Output of a DFT surrogate for known or invented materials (not simulated directly).

ML-HSE06 hybrid DFT run on tetragonal Ta₃Mo₂Pd (P4/mmm, #123) finished: predicted bandgap = 0.00 eV
ML-r2SCAN meta-GGA run on monoclinic YHf₁₅Ge₁₆ (Cm, #8), neutral hafnium vacancy, at the Hf-rich extreme finished: formation enthalpy = 2.11 eV